# Predictions of a model fitted to DFT for real and hypothetical materials

With ML-r²SCAN, we obtain for SrSi4O9 (P-6c2) a static dielectric constant ε0 of 7.7.